# Properties predicted by machine learning for real and hypothetical materials (not calculations)

Formula	Space group	Functional	mh* [m_0]
Ca2CdH6	P4/nmm, tetragonal	ML-r2SCAN+rVV10	0.50
K4PoTe3F20	Cc, monoclinic	ML-r2SCAN	20.2